Surrogate-model predictions

monoclinic hafnium(IV) oxide, pair made of Li in an interstitial position and F incorporated on the O sublattice (Li_i–F_O) | ML-hybrid DFT (HSE06) | Eb ((F_O-Li_i)^•• formed from F_O^• + Li_i^•, positive if bound): -0.19 eV